Output of a DFT surrogate for known or invented materials:

We ran ML-r2SCAN and PBEsol+U on Cu$_3$NiW$_4$O$_{16}$ in No. 46 and found that its birefringence Δn is 0.236. We ran ML-r2SCAN+U on Cu$_2$Mn$_2$O$_7$ in No. 43 and found that its birefringence Δn is 0.250. We ran ML-r2SCAN, of the electrons alone, at long wavelengths on MgGa$_2$TiN$_4$ in No. 31 and found that its birefringence Δn is 0.093. When ZnMg$_2$WO$_6$ in No. 146 is calculated with ML-hybrid DFT (HSE06), the birefringence Δn is 0.039. We ran ML-DFT (r2SCAN) on BeInSbS in No. 160 and found that its birefringence Δn is 0.222. When C5H11SnNO6 in P-1 is calculated with ML-r2SCAN+U+rVV10 and HSE06, the birefringence Δn is 0.085. When Tc$_2$Cl$_3$F$_3$ in No. 62 is calculated with ML-DFT (r2SCAN), the birefringence Δn is 0.614. We ran ML-hybrid DFT (HSE06) on Ga2SbS4 in P-1 and found that its birefringence Δn is 0.286.